Machine-learning estimates, not calculations

Crystal; Theory; Remark; Work of separation (WoS) [J/m^2]
trigonal V6C5(0001) covered by B2 LiTl(111); ML-predicted r2SCAN+rVV10; -; 2.47
NaCl-type LiI(100) covered by hexagonal Mo2GaC(0001); ML-predicted r2SCAN+rVV10; this method failed a lab check: work of separation; 1.01